Surrogate-model predictions

When an oxygen interstitial beside zinc replacing a silicon atom in α-quartz SiO2 is calculated with ML-predicted HSE06 (remark: shallow levels aren't counted), the position of the +1/0 level above the VBM is 1.18 eV. When a complex of O at an interstitial site and La occupying one Hf site at nearest-neighbour separation in monoclinic HfO2 is calculated with ML-predicted HSE06 (remark: shallow levels aren't counted), the +1/0 thermodynamic level (from VBM) is 1.22 eV. When Si at a site normally held by Hf directly beside Fe substituting for Si in hafnon, HfSiO4 is calculated with surrogate HSE06 (remark: shallow levels aren't counted), the position of the 0/-1 level above the VBM is 1.75 eV. We ran ML-HSE06 on nitrogen substituting for oxygen next to sulfur replacing an oxygen atom in theta-Al2O3 (remark: shallow levels aren't counted) and found that its +4/+3 charge-state transition energy above the VBM is 0.01 eV.